monolayer α-In2Se3 (tetrahedral In down) on TiS2 by ML-r2SCAN+rVV10 with HSE06 band edges (remark: this method failed a lab check) → electron barrier 1.35 eV
rhombohedral Li2CdNiF6 (space group R3, #146) by ML-r2SCAN+U → electron effective mass 0.62 m_e